Within ML-DFT-r2SCAN, LaIr2PdAl4 (R-3m) is found to have an imaginary part of the dielectric function at 633 nm of 15.6.
SiB2SbTe3S3 (R-3) (at 300 K) was studied in ML-r2SCAN+rVV10, where its heat-capacity-weighted anharmonic linewidth-to-frequency ratio in percent equals 1.56.